Machine-learning estimates, not calculations

ML-estimated r2SCAN+rVV10 predicts that CdS (0001)B (P6₃mc)/Ag₂BaSnSe₄ (010) (I222) has a work of separation of 0.45 J/m².
ML-estimated r2SCAN+rVV10 gives I41/amd MoB(001) on P4/mmm FePt(001) a work of separation of 5.42 J/m².
ML-estimated r2SCAN+rVV10 predicts that I4/mcm Ta2Si(112) on P6222 NbGe2(0001) has a work of separation of 3.82 J/m².
ML-estimated r2SCAN+rVV10 predicts that Nb₅Se₄ (110) (I4/m)/Li₂S (111) (Fm3̄m) (remark: this method failed a lab check: work of separation) has a work of separation of 0.4 J/m².
ML-estimated r2SCAN+rVV10 predicts that TiB (001) (Pnma)/ZnP₂ (001) (P4₃2₁2) (remark: this method failed a lab check: work of separation) has a work of separation of 2.17 J/m².
ML-estimated r2SCAN+rVV10 predicts that Pd₃Sn (111) (Pm3̄m)/Ta₂Ni (211) (I4/mcm) has a work of separation of 4.02 J/m².
ML-estimated r2SCAN+rVV10 gives ThN (100) (Fm3̄m)/NiO (100) (Fm3̄m) (remark: this method failed a lab check: work of separation) a work of separation of 1.04 J/m².
ML-estimated r2SCAN+rVV10 predicts that Fe (111) (Im3̄m)/Ge₄As₂Te₇ (0001) (R3̄m) (remark: this method failed a lab check: work of separation) has a work of separation of 2.23 J/m².
ML-estimated r2SCAN+rVV10 predicts that P-3m1 SiTe2(01-11) on P6/mmm TaB2(10-11) has a work of separation of 1.2 J/m².
ML-estimated r2SCAN+rVV10 gives Fd-3m ScNi2(100) on R-3c Ga2O3(10-11) (remark: this method failed a lab check: work of separation) a work of separation of 4.06 J/m².
ML-estimated r2SCAN+rVV10 gives Tl (0001) (P6₃/mmc)/Sn (100) (I4₁/amd) a work of separation of 0.9 J/m².
ML-estimated r2SCAN+rVV10 gives TaB (001) (Cmcm)/Na₂PtO₂ (001) (Immm) (remark: this method failed a lab check: work of separation) a work of separation of 1.78 J/m².
ML-estimated r2SCAN+rVV10 predicts that Pt₂Ge₃ (100) (Pnma)/ZnSiO₃ (110) (C2/c) (remark: this method failed a lab check: work of separation) has a work of separation of 1.22 J/m².
ML-estimated r2SCAN+rVV10 gives Co (100) (Fm3̄m)/MnAl (001) (P4/mmm) a work of separation of 4.52 J/m².
ML-estimated r2SCAN+rVV10 gives P4/nmm BaHCl(001) on Pa-3 RuSe2(100) a work of separation of 0.64 J/m².
ML-estimated r2SCAN+rVV10 gives ZrTe (112̄0) (P6̄m2)/CuAl₂ (211) (I4/mcm) a work of separation of 1.89 J/m².